Learned estimates of DFT results for real and hypothetical materials:

| Formula | Theory | Interface energy [J/m²] |
|---|---|---|
| ScIr on Ga2AsSb(110) | ML-r2SCAN | 0.46 |
| YAu in contact with CdSe(0001) | ML-r2SCAN | -1.26 |
| Mg5Ga2 in contact with Si(001) | ML-r2SCAN | 0.75 |
| HfNi2Ga in contact with BP(001) | ML-r2SCAN | 0.96 |
| ErH2 in contact with F-terminated diamond(001) | ML-r2SCAN | -3.00 |
| WGe2 in contact with InGaP2(110) | ML-r2SCAN | 1.15 |
| TiCr2 in contact with ZnO(10-10) | ML-r2SCAN | -1.01 |
| Pt in contact with H-terminated diamond(111) | ML-r2SCAN | 0.70 |
| ZrGe2 in contact with diamond(111) | ML-r2SCAN | 2.72 |
| ScRh on 3C-SiC(001) | ML-r2SCAN | 1.32 |
| Ti3Ir in contact with SiGe(110) | ML-r2SCAN | 0.08 |
| Eu in contact with Ga2AsP(110) | ML-r2SCAN | -2.46 |
| Ti2In5 in contact with Si(110), with P segregated at the interface | ML-r2SCAN | 0.63 |
| TiNi3 on Si(111) | ML-r2SCAN | 0.32 |
| ErSb on InGaAs2(110) | ML-r2SCAN | 0.09 |
| ErAu in contact with AlGaAs2(110) | ML-r2SCAN | -0.14 |
| Nb4N5 in contact with 6H-SiC(0001) | ML-r2SCAN | 0.71 |
| InP3 in contact with CdZnTe2(001) | ML-r2SCAN | 0.70 |
| Nb3Rh in contact with β-Ga2O3(100) | ML-r2SCAN | -0.50 |
| TiAl on Ga2AsSb(001) | ML-r2SCAN | 0.47 |
| Zr2Pd on Ge(111) | ML-r2SCAN | -0.52 |
| TaSi2 in contact with diamond(110) | ML-r2SCAN | 4.23 |
| Sc5Si3 in contact with Si(110), with P segregated at the interface | ML-r2SCAN | 0.20 |
| YAs on GaN(0001) | ML-r2SCAN | 1.43 |
| V3Si on ZnSe(001) | ML-r2SCAN | 0.94 |
| Zr on Ga2AsSb(001) | ML-r2SCAN | -1.58 |
| ScP in contact with Ga2AsP(001) | ML-r2SCAN | 0.88 |
| LaZn5 in contact with ZnS(001) | ML-r2SCAN | -0.20 |
| NbRh in contact with InP(001) | ML-r2SCAN | 0.01 |
| NbH2 in contact with ZnS(001) | ML-r2SCAN | 0.63 |
| LaSi on Ge(110) | ML-r2SCAN | -0.41 |
| NbGa3 on Ga2AsP(110) | ML-r2SCAN | 1.15 |